crystal	functional	remark	result
ZnxCd1−xSe (x = 0.1875)/In0.5Al0.5As0.8125P0.1875 heterojunction, pseudomorphic on InP(001)	ML-HSE06 + spin-orbit coupling	this method failed a lab check	VBM of Zn0.1875Cd0.8125Se relative to In0.5Al0.5As0.8125P0.1875 -0.47 eV
HgxMg1−xSe (x = 0.625)/In0.4375Al0.3125Ga0.25As0.0625Sb0.9375 heterojunction, pseudomorphic on GaSb(001)	ML-HSE06 + spin-orbit coupling	this method failed a lab check	VBM of Hg0.625Mg0.375Se relative to In0.4375Al0.3125Ga0.25As0.0625Sb0.9375 -1.16 eV
GaAs1−xSbx (x = 0.25)/AlAs heterojunction, pseudomorphic on InP(110)	ML-HSE06 + spin-orbit coupling	this method failed a lab check	VBM of GaAs0.75Sb0.25 relative to AlAs 0.74 eV
AlAs1−xSbx (x = 0.8125)/InxAl1−xAs (x = 0.9375) heterojunction, pseudomorphic on In0.3125Ga0.6875Sb(001)	ML-HSE06 + spin-orbit coupling	this method failed a lab check	VBM of AlAs0.1875Sb0.8125 relative to In0.9375Al0.0625As 0.08 eV
GaAs/GaAs0.9375Sb0.0625 on GaAs0.4375Sb0.5625(110)	ML-HSE06 + spin-orbit coupling	this method failed a lab check	VBM of GaAs relative to GaAs0.9375Sb0.0625 -0.05 eV
InxAl1−xAs (x = 0.1875)/CdS1−xSex (x = 0.0625) heterojunction, pseudomorphic on AlAs(001)	ML-HSE06 + spin-orbit coupling	this method failed a lab check	VBM of In0.1875Al0.8125As relative to CdS0.9375Se0.0625 1.00 eV
In0.8125Al0.1875As0.625P0.375/Al0.125Ga0.875As0.75Sb0.25 heterojunction, pseudomorphic on InP(001)	ML-HSE06 + spin-orbit coupling	this method failed a lab check	VBM of In0.8125Al0.1875As0.625P0.375 relative to Al0.125Ga0.875As0.75Sb0.25 -0.46 eV
In0.3125Al0.6875As0.6875Sb0.3125/InAs heterojunction, pseudomorphic on InP(001)	ML-HSE06 + spin-orbit coupling	this method failed a lab check	VBM of In0.3125Al0.6875As0.6875Sb0.3125 relative to InAs -0.07 eV
Si0.40625Ge0.5Sn0.09375/Sn heterojunction, pseudomorphic on Ge(110)	ML-HSE06 + spin-orbit coupling	this method failed a lab check	VBM of Si0.40625Ge0.5Sn0.09375 relative to Sn -0.33 eV
GaAs0.875Sb0.125/AlAs0.3125P0.6875 on InP(001)	ML-HSE06 + spin-orbit coupling	this method failed a lab check	VBM of GaAs0.875Sb0.125 relative to AlAs0.3125P0.6875 0.79 eV
GaAs0.4375Sb0.5625/Al0.75Ga0.25Sb on InP(001)	ML-HSE06 + spin-orbit coupling	this method failed a lab check	VBM of GaAs0.4375Sb0.5625 relative to Al0.75Ga0.25Sb -0.07 eV
In0.375Ga0.625As0.125Sb0.875/In0.125Al0.875As0.25Sb0.75 heterojunction, pseudomorphic on GaSb(001)	ML-HSE06 + spin-orbit coupling	this method failed a lab check	VBM of In0.375Ga0.625As0.125Sb0.875 relative to In0.125Al0.875As0.25Sb0.75 0.53 eV
In0.6875Al0.3125As/Cd0.4375Mg0.5625S0.375Se0.625 on InP(001)	ML-HSE06 + spin-orbit coupling	this method failed a lab check	VBM of In0.6875Al0.3125As relative to Cd0.4375Mg0.5625S0.375Se0.625 1.41 eV
Si1−xGex (x = 0.625)/Si heterojunction, pseudomorphic on GaAs(110)	ML-HSE06 + spin-orbit coupling	this method failed a lab check	VBM of Si0.375Ge0.625 relative to Si 0.35 eV
GaAs/GaAs0.4375P0.5625 on GaP(110)	ML-HSE06 + spin-orbit coupling	this method failed a lab check	VBM of GaAs relative to GaAs0.4375P0.5625 0.41 eV
GaP/Al0.8125Ga0.1875As0.125P0.875 heterojunction, pseudomorphic on Al0.5Ga0.5P(001)	ML-HSE06 + spin-orbit coupling	this method failed a lab check	VBM of GaP relative to Al0.8125Ga0.1875As0.125P0.875 0.39 eV
InxAl1−xAs (x = 0.75)/GaP1−xSbx (x = 0.9375) heterojunction, pseudomorphic on GaSb(110)	ML-HSE06 + spin-orbit coupling	this method failed a lab check	VBM of In0.75Al0.25As relative to GaP0.0625Sb0.9375 -0.64 eV
Ge/AlxGa1−xAs (x = 0.25) heterojunction, pseudomorphic on GaAs(001)	ML-HSE06 + spin-orbit coupling	this method failed a lab check	VBM of Ge relative to Al0.25Ga0.75As 0.73 eV
In0.5Ga0.5As0.6875Sb0.3125/In0.0625Ga0.9375Sb on InP(001)	ML-HSE06 + spin-orbit coupling	this method failed a lab check	VBM of In0.5Ga0.5As0.6875Sb0.3125 relative to In0.0625Ga0.9375Sb -0.48 eV
InAs/Si heterojunction, pseudomorphic on Ge(110)	ML-HSE06 + spin-orbit coupling	this method failed a lab check	VBM of InAs relative to Si 0.52 eV
Hg0.4375Cd0.5625S0.375Se0.625/Al0.25Ga0.75Sb on GaAs0.375Sb0.625(001)	ML-HSE06 + spin-orbit coupling	this method failed a lab check	VBM of Hg0.4375Cd0.5625S0.375Se0.625 relative to Al0.25Ga0.75Sb -1.22 eV
In0.8125Ga0.1875P/Al0.875Ga0.125As0.4375P0.5625 on InP(001)	ML-HSE06 + spin-orbit coupling	this method failed a lab check	VBM of In0.8125Ga0.1875P relative to Al0.875Ga0.125As0.4375P0.5625 0.02 eV
InAs/GaAs heterojunction, pseudomorphic on InAs(001)	ML-HSE06 + spin-orbit coupling	this method failed a lab check	VBM of InAs relative to GaAs -0.31 eV
GaAs0.9375P0.0625/Hg0.125Zn0.875S0.125Se0.875 on AlP(001)	ML-HSE06 + spin-orbit coupling	this method failed a lab check	VBM of GaAs0.9375P0.0625 relative to Hg0.125Zn0.875S0.125Se0.875 0.79 eV